Estimated by a model fitted to DFT

estimated HSE06 gives Ca(Ga)–Si(N) in GaN (remark: shallow levels aren't counted) a (1-/2-) level relative to the valence band maximum of 2.41 eV.

estimated HSE06 predicts that Sn(Si)–F(i) in 4H-SiC in P63mc has a pairing energy (Sn(Si)^0 + F(i)^1- -> (Sn(Si)–F(i))^1-, energy cost of separating the pair) of 0.19 eV.

ML-estimated r²SCAN gives Cd migration by the interstitial mechanism in Si in Fd-3m (diamond-cubic, charge +2) a migration barrier of 0.63 eV.

ML-predicted HSE06 predicts that As(Hf)–P(Hf) in o-HfO2 in Pca21 has a pairing energy (As(Hf)^1- + P(Hf)^1+ -> (As(Hf)–P(Hf))^0, energy cost of separating the pair) of 0.85 eV.

estimated HSE06 gives V(Ga)-mediated Ge(Ga) diffusion in GaSb (singly negative) a migration barrier of 1.76 eV.

surrogate HSE06 predicts that Ga on S's site next to a vacancy of S in 2H-MoS2 in P63/mmc has a pairing energy (Ga(S)^0 + V(S)^0 -> (Ga(S)–V(S))^0, energy cost of separating the pair) of 0.78 eV.

ML-estimated HSE06 gives Se(O)–Li(i) in alpha-Al2O3 a pairing energy (Se(O)^3+ + Li(i)^1+ -> (Se(O)–Li(i))^4+, energy cost of separating the pair) of -0.79 eV.

surrogate HSE06 gives As(O)–Zr(Si) in α-quartz SiO2 in P3221 a pairing energy (neutral defects, energy cost of separating the pair) of 0.44 eV.

surrogate HSE06 predicts that As(Al)–Ba(Al) in AlN has a pairing energy (neutral defects, energy cost of separating the pair) of 2.59 eV.

ML-estimated HSE06 gives the potassium interstitial adjacent to the vanadium interstitial in beta-Si3N4 a pairing energy (E_F at the CBM, energy cost of separating the pair) of 0.66 eV.

ML-predicted HSE06 gives As(O)–Na(Zn) in ZnO (remark: shallow levels aren't counted) a (2+/1+) level relative to the valence band maximum of 0.97 eV.

estimated HSE06 gives Nb on Ti's site next to Si on O's site in tetragonal SrTiO3 in I4/mcm a pairing energy (Nb(Ti)^1+ + Si(O)^2- -> (Nb(Ti)–Si(O))^1-, energy cost of separating the pair) of 0.2 eV.

estimated HSE06 gives Si on Zr's site next to interstitial Cu in monoclinic ZrO2 in P21/c a pairing energy (neutral defects, energy cost of separating the pair) of 1.36 eV.

ML-HSE06 predicts that Ge(In)–N(O) in InGaZnO4 in P2/m (alloy in an ordered configuration) (remark: shallow levels aren't counted) has a (1+/0) level relative to the valence band maximum of 1.52 eV.

ML-r²SCAN gives interstitial gold diffusion in CdTe (singly positive) a migration barrier of 0.52 eV.

ML-HSE06 predicts that Mg(Ge)–Zn(Ge) in rutile GeO2 in P42/mnm (remark: shallow levels aren't counted) has a (0/1-) level's depth below the conduction band minimum of 2.81 eV.

surrogate HSE06 gives Li(Sn)–Ta(Sn) in tetragonal rutile SnO2 (remark: shallow levels aren't counted) a (0/1-) level's depth below the conduction band minimum of 1.93 eV.

estimated HSE06 predicts that N(B)–Sc(B) in h-BN in P63/mmc (remark: shallow levels aren't counted) has a (0/1-) level relative to the valence band maximum of 4.42 eV.

ML-r²SCAN predicts that interstitial boron diffusion in bixbyite Y2O3 in Ia-3 (triply positive) has a migration barrier of 1.73 eV.

estimated HSE06 gives Be on C's site next to interstitial K in C in Fd-3m (remark: shallow levels aren't counted) a (1+/0) level relative to the valence band maximum of 0.87 eV.

surrogate HSE06 gives Bi on Ge's site next to interstitial Cu in diamond-cubic Ge in Fd-3m (remark: shallow levels aren't counted) a (2+/0) level's depth below the conduction band minimum of 0.14 eV.

surrogate HSE06 gives interstitial Co next to interstitial F in β-Ga2O3 in C2/m (remark: shallow levels aren't counted) a (1+/0) level's depth below the conduction band minimum of 1.23 eV.

ML-estimated HSE06 predicts that Ba(Ca)–Br(F) in cubic CaF2 has a pairing energy (E_F at the CBM, energy cost of separating the pair) of 0.48 eV.

ML-estimated HSE06 gives La migration by the interstitial mechanism in ZnS in F-43m (zinc-blende, charge +3) a migration barrier of 1.5 eV.

ML-estimated HSE06 predicts that Mo(In)–Na(In) in bixbyite In2O3 in Ia-3 (remark: shallow levels aren't counted) has a (2+/1+) level relative to the valence band maximum of 0.15 eV.

estimated HSE06 predicts that interstitial nitrogen diffusion in MgO (triply positive) has a migration barrier of 1.34 eV.

ML-predicted r²SCAN gives interstitial tellurium diffusion in zircon-type HfSiO4 in I41/amd (net charge 0) a migration barrier of 0.37 eV.

ML-predicted HSE06 predicts that I(O)–Sr(Hf) in HfZrO4 in Pc (alloy in an ordered configuration) (remark: shallow levels aren't counted) has a (4+/3+) level relative to the valence band maximum of 0.39 eV.

surrogate HSE06 predicts that Li(Be)–Fe(i) in alpha-BeO (remark: shallow levels aren't counted) has a (0/1-) level relative to the valence band maximum of 6.42 eV.

ML-estimated HSE06 gives Li on B's site next to a vacancy of As in cubic BAs in F-43m a pairing energy (Li(B)^1- + V(As)^1+ -> (Li(B)–V(As))^0, energy cost of separating the pair) of 2.58 eV.

ML-estimated HSE06 predicts that C on P's site next to P on Ga's site in zinc-blende GaP in F-43m (remark: shallow levels aren't counted) has a (1+/0) level relative to the valence band maximum of 1.46 eV.

estimated r²SCAN gives interstitial cobalt diffusion in rutile TiO2 in P42/mnm (singly positive) a migration barrier of 0.89 eV.